Estimated by a model fitted to DFT

cubic RuAl(110) on top of cubic Cs(110)
functional: ML-r2SCAN+rVV10
ideal work of separation: 1.1 J m-2

W(100) (Pm-3n) on top of hexagonal Be(10-10)
functional: ML-r2SCAN+rVV10
ideal work of separation: 5 J m-2

orthorhombic AlInN2(110) [wurtzite (10-10)] on top of tetragonal Ag2ZnSnS4(103)
functional: ML-r2SCAN+rVV10
ideal work of separation: 1.4 J m-2

cubic ScPt(111) on top of orthorhombic CaAg(001)
functional: ML-r2SCAN+rVV10
ideal work of separation: 2.1 J m-2

cubic Nb(110) on top of orthorhombic Sr2Sn(101)
functional: ML-r2SCAN+rVV10
remark: this method failed a lab check: work of separation
ideal work of separation: 1.8 J m-2

tetragonal ZrAl3(101) on top of cubic K2O(111)
functional: ML-r2SCAN+rVV10
remark: this method failed a lab check: work of separation
ideal work of separation: 0.5 J m-2

orthorhombic CoB(001) on top of hexagonal MgMoN2(0001)
functional: ML-r2SCAN+rVV10
remark: this method failed a lab check: work of separation
ideal work of separation: 3 J m-2

Pm-3n Cr3Si(100) on Fm-3m Th(100)
functional: ML-r2SCAN+rVV10
ideal work of separation: 3.4 J m-2